All values below are estimates from a machine-learned model of what the named method would give, not calculations or measurements. Some random noise has been added.

System: Cu(001) in contact with MoB(112) (α-MoB structure) across an interface containing B at 14.3 atoms per nm² (remark: not checked against measurements); functional: surrogate r2SCAN; work of separation after relaxation: 2.9 J/m².
The surrogate HSE06 value of the pair stabilization energy (energy saved by combining two neutral defects into a neutral complex) for Li on a host lattice site immediately neighbouring one Cd atom in place of a host Ge atom in germanium is 0.9 eV.
Estimated neutral complex binding energy for Sr at a site normally held by Ge as a nearest neighbour of Al occupying one Si site in SiGe, ordered as zinc blende (the real alloy is random) (surrogate HSE06): about 0.7 eV.
System: the 1NN complex of one Te atom in place of a host Si atom with substitutional Nb in silicon; functional: surrogate HSE06; binding energy (neutral pair relative to its separate neutral parts, positive if bound): 1.4 eV.
We report the surrogate HSE06 neutral-pair binding energy (positive when the pair is more stable than its separate neutral parts) for an extra C atom on the monolayer directly beside Fe at a site normally held by Te in monolayer MoTe2 as 2.2 eV.
